Surrogate-model predictions

ML-estimated hybrid DFT (HSE06) predicts that Cr migration by the interstitial mechanism in SiC [P63mc] (4H, charge +3) has a migration barrier of 3 eV.

surrogate hybrid DFT (HSE06) predicts that an yttrium dopant on a gallium site paired with a carbon dopant on a nitrogen site in wurtzite GaN (remark: shallow levels aren't counted) has a charge-state transition level (-/0) referenced to the VBM of 1.4 eV.